Surrogate-model predictions

compound & theory & remark & work of separation W$_{sep}$ [J m⁻²] \\
\hline
HfIr$_3$(110)/CaS(100) junction & ML-r2SCAN+rVV10 & this method failed a lab check: work of separation & 1.61 \\
LaRh$_2$(111)/ScN(100) junction & ML-r2SCAN+rVV10 & this method failed a lab check: work of separation & 1.7 \\
cubic C(111)/LaYO$_3$(001) junction & ML-r2SCAN+rVV10 & - & 1.66 \\
InP(110)/CoO(100) junction & ML-r2SCAN+rVV10 & - & 0.63 \\